Values estimated by a neural network for possibly hypothetical materials (not first-principles results)

At the ML-DFT (r2SCAN) level, CsNa3Sr2Nb4O14 (P3) shows a m$_e$* of 0.98 m_0.
At the ML-r2SCAN+rVV10 level, CaH$_{18}$C$_{10}$SO$_6$ (R3, #146) shows a m$_e$* of 4.5 m_0.
At the ML-DFT (r2SCAN) level, K$_2$Cd$_2$SeO$_6$ (P$\bar{4}$3m, #215) shows a m$_e$* of 0.38 m_0.
According to ML-r2SCAN+U, Tl4CdInFeF12 (P42nm) has a m$_e$* of 22.4 m_0.